Machine-learning estimates, not calculations

Formula	Method	Remark	Result
R-3m Al4C3(0001) on P-3m1 SnSe2(0001)	estimated r2SCAN+rVV10	-	separation work 0.4 J/m^2
P63/mmc Os(0001) on P6/mmm La10Si8O3(10-10)	estimated r2SCAN+rVV10	-	separation work 3.48 J/m^2
LaMg3 (111) (Fm-3m) grown on CsN3 (110) (I4/mcm)	estimated r2SCAN+rVV10	this method failed a lab check: work of separation	separation work 0.5 J/m^2
Pbam Y4C5(100) on Fm-3m Ir(100)	estimated r2SCAN+rVV10	-	separation work 3.21 J/m^2
Pd4Se (110) (P-421c) grown on BaMg2Sb2 (10-11) (P-3m1)	estimated r2SCAN+rVV10	this method failed a lab check: work of separation	separation work 2.08 J/m^2
I4/mcm Mo5Si3(100) on Fm-3m ZrN(100)	estimated r2SCAN+rVV10	-	separation work 2.92 J/m^2
Bi (0001) in contact with ZnWO4 (010)	estimated r2SCAN+rVV10	this method failed a lab check: a work of adhesion's change between two substrates	ideal work of separation (W_sep) 0.32 J/m^2
MnPt (001) (P4/mmm) grown on RuO2 (100) (P42/mnm)	estimated r2SCAN+rVV10	-	separation work 3.63 J/m^2
NiSi2 (111) (Fm-3m) grown on Ge4As2Te7 (0001) (R-3m)	estimated r2SCAN+rVV10	this method failed a lab check: work of separation	separation work 0.54 J/m^2
YbIn (110) (Pm-3m) grown on Nb3Au (110) (Pm-3n)	estimated r2SCAN+rVV10	-	separation work 3.17 J/m^2
Ni3Si (100) (Pm-3m) grown on TaN (100) (Fm-3m)	estimated r2SCAN+rVV10	-	separation work 3.62 J/m^2
Al (110) (Fm-3m) grown on AuI (001) (P42/ncm)	estimated r2SCAN+rVV10	this method failed a lab check: work of separation	separation work 0.35 J/m^2